Approximate values from a learned model:

Calculations on La2Pd2Ba3Si4 (space group Immm, No. 71) with ML-r²SCAN yield a shear wave velocity of 1.89 km s⁻¹.
Calculations on AgCs2GeF6 (space group C2/m, No. 12) with ML-r2SCAN+U yield a shear wave velocity of 1.37 km s⁻¹.
Calculations on Th3Zr8Zn3Cu8Ge14 (space group Pmmm) with ML-r²SCAN yield a shear wave velocity of 2.98 km s⁻¹.
With ML-r²SCAN, we obtain for La3NiFeSe7 (space group P63) a shear wave velocity of 1.95 km s⁻¹.